ML estimates for materials that may not exist (not calculations)

formula	functional	remark	hole barrier from the first layer into the second [eV]
SrHfO3/Ba0.5Ca0.5TiO3, coherently strained to (001)-oriented Ba0.5Pb0.5Zr0.5Ge0.5O3	an ML model of a dielectric-dependent hybrid with spin–orbit coupling	this method failed a lab check	-0.76